| Formula | Space group | Method | Free-carrier plasma frequency [eV] |
|---|---|---|---|
| Ag3 Au6 In1 Sn6 Y2 | No. 157 | ML-DFT-r2SCAN | 4.4 |
| Ba2 In1 Na2 | No. 139 | ML-DFT-r2SCAN | 2.8 |